Estimates for ideal, clean interfaces

{"compound": "Pm-3m FeNi3(100) on Pnnm NiSb2(110)", "method": "estimated r2SCAN+rVV10", "work per unit area to separate the interface into two free surfaces [J/m2]": 3.15}
{"compound": "interface between Au(001) and tetragonal zirconia-type HfO₂(101)", "method": "estimated r2SCAN+rVV10", "remark": "this method failed a lab check: a work of adhesion's change between two substrates", "reversible work per unit area to separate the interface into two free surfaces [J/m2]": 0.82}
{"compound": "P6/mmm CoSn(10-10) on Fm-3m TaN(100)", "method": "estimated r2SCAN+rVV10", "work per unit area to separate the interface into two free surfaces [J/m2]": 2.28}
{"compound": "TiAl(001) (P4/mmm) on top of ScAuSn(100) (F4̄3m)", "method": "estimated r2SCAN+rVV10", "remark": "this method failed a lab check: work of separation", "work per unit area to separate the interface into two free surfaces [J/m2]": 3.17}
{"compound": "NaBr(110) (Fm3̄m) on top of Pb₃O₄(100) (Pbam)", "method": "estimated r2SCAN+rVV10", "work per unit area to separate the interface into two free surfaces [J/m2]": 0.42}
{"compound": "Hf₅Si₃(0001) (P6₃/mcm) on top of CuAu(110) (P4/mmm)", "method": "estimated r2SCAN+rVV10", "work per unit area to separate the interface into two free surfaces [J/m2]": 3.75}
{"compound": "YSe(100) (Fm3̄m) on top of BP(100) (F4̄3m)", "method": "estimated r2SCAN+rVV10", "remark": "this method failed a lab check: work of separation", "work per unit area to separate the interface into two free surfaces [J/m2]": 1.67}
{"compound": "NbN(101̄0) (P6̄m2) on top of MgAu(111) (Pm3̄m)", "method": "estimated r2SCAN+rVV10", "work per unit area to separate the interface into two free surfaces [J/m2]": 1.68}
{"compound": "RbAgO(101) (I4/mmm) on top of ZnO(112̄0) (P6₃mc)", "method": "estimated r2SCAN+rVV10", "work per unit area to separate the interface into two free surfaces [J/m2]": 0.81}
{"compound": "I4/mmm HfH2(101) on Pm-3m ScPd3(100)", "method": "estimated r2SCAN+rVV10", "work per unit area to separate the interface into two free surfaces [J/m2]": 3.19}
{"compound": "TaGe₂(0001) (P6₂22) on top of Sb₂Te(0001) (P3̄m1)", "method": "estimated r2SCAN+rVV10", "work per unit area to separate the interface into two free surfaces [J/m2]": 1.16}
{"compound": "BaAg₅(0001) (P6/mmm) on top of GaSe(0001) (P6₃/mmc)", "method": "estimated r2SCAN+rVV10", "remark": "this method failed a lab check: work of separation", "work per unit area to separate the interface into two free surfaces [J/m2]": 0.57}
{"compound": "ScAuSn(110) (F4̄3m) on top of CdTe(110) (F4̄3m)", "method": "estimated r2SCAN+rVV10", "work per unit area to separate the interface into two free surfaces [J/m2]": 1.46}
{"compound": "Sr(111) on MoB(112) (α-MoB structure)", "method": "estimated r2SCAN+rVV10", "remark": "this method has passed no lab check, and failed one on pairs that react", "reversible work per unit area to separate the interface into two free surfaces [J/m2]": 2.15}
{"compound": "YAg(110) (Pm3̄m) on top of InSe(0001) (P6₃/mmc)", "method": "estimated r2SCAN+rVV10", "remark": "this method failed a lab check: work of separation", "work per unit area to separate the interface into two free surfaces [J/m2]": 1.33}
{"compound": "Ir(001) on WSi2(001) (molybdenum disilicide structure)", "method": "estimated r2SCAN+rVV10", "remark": "this method has passed no lab check, and failed one on pairs that react", "reversible work per unit area to separate the interface into two free surfaces [J/m2]": 5.39}
{"compound": "interface between Os(0001) and MoSi₂(001)", "method": "estimated r2SCAN+rVV10", "remark": "this method has passed no lab check, and failed one on pairs that react", "reversible work per unit area to separate the interface into two free surfaces [J/m2]": 4.74}
{"compound": "Cr₃C(001) (Pnma) on top of NiGe(001) (Pnma)", "method": "estimated r2SCAN+rVV10", "work per unit area to separate the interface into two free surfaces [J/m2]": 4.6}
{"compound": "Cu₃Sn(001) (Pmmn) on top of Sr₂PdO₃(001) (Immm)", "method": "estimated r2SCAN+rVV10", "remark": "this method failed a lab check: work of separation", "work per unit area to separate the interface into two free surfaces [J/m2]": 0.7}
{"compound": "V₃S(110) (I4̄2m) on top of Ta₂Se(001) (P4/nmm)", "method": "estimated r2SCAN+rVV10", "work per unit area to separate the interface into two free surfaces [J/m2]": 1.21}
{"compound": "YbSi₂(112̄0) (P6/mmm) on top of Ta₃AlC₂(0001) (P6₃/mmc)", "method": "estimated r2SCAN+rVV10", "work per unit area to separate the interface into two free surfaces [J/m2]": 3.38}
{"compound": "P6422 TaSi2(10-10) on Fm-3m K2PdCl6(110)", "method": "estimated r2SCAN+rVV10", "remark": "this method failed a lab check: work of separation", "work per unit area to separate the interface into two free surfaces [J/m2]": 2.04}
{"compound": "Au(001) on BaO-ended BaZrO3(001) (cubic perovskite structure)", "method": "estimated r2SCAN+rVV10", "remark": "this method failed a lab check: a work of adhesion's change between two substrates", "reversible work per unit area to separate the interface into two free surfaces [J/m2]": 0.85}
{"compound": "Sn(101) (I4₁/amd) on top of MnF₂(100) (P4₂/mnm)", "method": "estimated r2SCAN+rVV10", "remark": "this method failed a lab check: work of separation", "work per unit area to separate the interface into two free surfaces [J/m2]": 0.42}